# Estimates from a network trained on simulations

| Compound | Space group | Theory | Stiffness coefficient c11 [GPa] |
|---|---|---|---|
| SnRhGa2 | Cmcm | ML-r2SCAN | 160 |
| WCr2 | Fd-3m | ML-r2SCAN | 387 |
| Hf2TiSe6 | I-42m | ML-r2SCAN+rVV10 | 104 |
| In9Se8 | P1 | ML-r2SCAN | 51 |
| Ca3HfAs2Rh3 | I4_1md | ML-r2SCAN | 144 |
| Li7Zr4MoAu5 | P-6m2 | ML-r2SCAN | 149 |
| C5H9N2O8Sm | C222_1 | ML-r2SCAN+rVV10 | 68 |
| CaZn5Al7 | Imm2 | ML-r2SCAN | 112 |